Estimates for ideal, clean interfaces

* KDyS2(10-11) covered by tantalum diboride (10-12): ML-predicted r2SCAN+rVV10 (remark: this method failed a lab check: work of separation) work of separation W_sep 1.45 J m⁻²
* P42/mnm ZnF2(101) on P42/mnm MgH2(110): ML-predicted r2SCAN+rVV10 work of separation W_sep 1.49 J m⁻²
* Pt2B(0001) covered by SrHg(110): ML-predicted r2SCAN+rVV10 work of separation W_sep 2.82 J m⁻²
* P6/mmm BaAg5(10-10) on Aea2 Si2CN4(100): ML-predicted r2SCAN+rVV10 (remark: this method failed a lab check: work of separation) work of separation W_sep 1.5 J m⁻²
* divanadium carbide (110) covered by YNi2(100): ML-predicted r2SCAN+rVV10 work of separation W_sep 3.78 J m⁻²
* gold(111) covered by lanthanum monotelluride (100): ML-predicted r2SCAN+rVV10 work of separation W_sep 1.82 J m⁻²
* Nb2Se3(10-1) covered by iridium(111): ML-predicted r2SCAN+rVV10 work of separation W_sep 1.71 J m⁻²
* lutetium monosulfide (100) covered by BaPd(010): ML-predicted r2SCAN+rVV10 work of separation W_sep 0.61 J m⁻²
* gold(100) covered by platinum monogermanide (001): ML-predicted r2SCAN+rVV10 work of separation W_sep 2.26 J m⁻²
* boron subphosphide (0001) covered by calcium hexafluoroplatinate (01-12): ML-predicted r2SCAN+rVV10 work of separation W_sep 1.55 J m⁻²
* P-6m2 NbN(10-11) on C2/m TiO(20-1): ML-predicted r2SCAN+rVV10 work of separation W_sep 2.75 J m⁻²
* TiIr3(100) covered by B13C2(01-12): ML-predicted r2SCAN+rVV10 work of separation W_sep 5.72 J m⁻²
* Zn2PN3(100) covered by YZn(110): ML-predicted r2SCAN+rVV10 (remark: this method failed a lab check: work of separation) work of separation W_sep 1.86 J m⁻²
* rubidium hydride (110) covered by divanadium carbide (110): ML-predicted r2SCAN+rVV10 (remark: this method failed a lab check: work of separation) work of separation W_sep 1.23 J m⁻²
* boron phosphide (100) covered by AgYTe2(100): ML-predicted r2SCAN+rVV10 work of separation W_sep 1.47 J m⁻²
* Cu15Si4(100) covered by Mo3Ge(100): ML-predicted r2SCAN+rVV10 work of separation W_sep 3.84 J m⁻²
* YGe3(010) covered by vanadium diboride (10-11): ML-predicted r2SCAN+rVV10 work of separation W_sep 2.75 J m⁻²
* yttrium scandate (100) covered by iridium(100): ML-predicted r2SCAN+rVV10 (remark: this method failed a lab check: work of separation) work of separation W_sep 2.04 J m⁻²
* P42/mnm MgF2(100) on Fm-3m CrN(100): ML-predicted r2SCAN+rVV10 work of separation W_sep 1.2 J m⁻²
* strontium telluride (100) covered by bismuth germanate (100): ML-predicted r2SCAN+rVV10 work of separation W_sep 0.89 J m⁻²
* Nb5Ge3(110) covered by tungsten carbide (11-20): ML-predicted r2SCAN+rVV10 work of separation W_sep 4.59 J m⁻²
* scandium monosilicide (001) covered by NbIr3(100): ML-predicted r2SCAN+rVV10 work of separation W_sep 4.85 J m⁻²
* bismuth oxyselenide (112) covered by gallium phosphide (110): ML-predicted r2SCAN+rVV10 work of separation W_sep 0.74 J m⁻²
* nickel(111) covered by holmium monotelluride (100): ML-predicted r2SCAN+rVV10 work of separation W_sep 2.31 J m⁻²
* Cu3VS4(110) covered by tantalum monoboride (111): ML-predicted r2SCAN+rVV10 (remark: this method failed a lab check: work of separation) work of separation W_sep 1.82 J m⁻²
* Pnma IrSi(011) on P4/mbm Hf3Si2(100): ML-predicted r2SCAN+rVV10 work of separation W_sep 3.79 J m⁻²
* gadolinium antimonide (100) covered by tantalum hemicarbide (0001): ML-predicted r2SCAN+rVV10 work of separation W_sep 2.87 J m⁻²
* yttrium orthovanadate (110) covered by platinum(II) sulfide (110): ML-predicted r2SCAN+rVV10 work of separation W_sep 0.68 J m⁻²
* barium hydride bromide (001) covered by hexagonal cadmium selenide (10-10): ML-predicted r2SCAN+rVV10 work of separation W_sep 0.35 J m⁻²
* Zr5Te6(10-11) covered by nickel(110): ML-predicted r2SCAN+rVV10 work of separation W_sep 2.38 J m⁻²
* scandium diboride (0001) covered by hafnium nitride (100): ML-predicted r2SCAN+rVV10 work of separation W_sep 4.02 J m⁻²
* Sr4As2O(001) covered by scandium antimonide (100): ML-predicted r2SCAN+rVV10 (remark: this method failed a lab check: work of separation) work of separation W_sep 0.62 J m⁻²